A fitted model's guesses for possibly hypothetical materials (not simulated directly)

| Crystal | Functional | Remark | Tensile modulus [GPa] |
|---|---|---|---|
| amorphous Al49Ta18Si18Sc15 oxynitride with 94% N | ML-r²SCAN+rVV10 | a learned potential made the glass | 203 |
| non-crystalline Al0.44K0.31Na0.15P0.1Ox | ML-r²SCAN+rVV10 | a learned potential made the glass | 49.7 |
| non-crystalline In-La-Si-O-N (cation ratio In:La:Si = 65:21:14, N/(N+O) = 0.1) | ML-r²SCAN+rVV10 | a learned potential made the glass | 93 |
| non-crystalline Al-Si-Ca-O-N (cation ratio Al:Si:Ca = 55:39:6, N/(N+O) = 0.14) | ML-r²SCAN+rVV10 | a learned potential made the glass | 124 |
| non-crystalline Si9H (mass density 2.263 g cm⁻³) | ML-r²SCAN+rVV10 | a learned potential made the glass | 107 |
| amorphous Fe92Te8 oxide | ML-r²SCAN+rVV10 | a learned potential made the glass | 93 |
| non-crystalline Ge–Sb–Se (10 at.% Ge, 7 at.% Sb and 83 at.% Se) | ML-r²SCAN+rVV10 | a learned potential made the glass | 13.4 |
| a-Fe–Hf–B (65 at.% Fe, 8 at.% Hf and 27 at.% B) | ML-DFT (r2SCAN) | a learned potential made the glass; the modulus is about 15% above a fully relaxed glass's | 182 |
| non-crystalline Zr0.61Ti0.3Sr0.09Ox | ML-r²SCAN+rVV10 | a learned potential made the glass | 123 |
| non-crystalline In0.47Ti0.27W0.26Ox | ML-r²SCAN+rVV10 | a learned potential made the glass | 84 |
| a-Zr–Ti (73 at.% Zr and 27 at.% Ti) | ML-DFT (r2SCAN) | a learned potential made the glass; the modulus is about 15% above a fully relaxed glass's | 66 |
| non-crystalline Si0.472C0.375N0.153:H (28 at.% H, mass density 2.510 g cm⁻³) | ML-r²SCAN+rVV10 | a learned potential made the glass | 200 |
| amorphous Al55Si36Zn9 oxide | ML-r²SCAN+rVV10 | a learned potential made the glass | 106 |
| non-crystalline Al-Ti-O-N (cation ratio Al:Ti = 75:25, N/(N+O) = 0.28) | ML-r²SCAN+rVV10 | a learned potential made the glass | 170 |
| non-crystalline Al0.62Ta0.24Sc0.14Ox | ML-r²SCAN+rVV10 | a learned potential made the glass | 135 |
| a-Fe–W–B (87 at.% Fe, 3 at.% W and 10 at.% B) | ML-DFT (r2SCAN) | a learned potential made the glass; the modulus is about 15% above a fully relaxed glass's | 157 |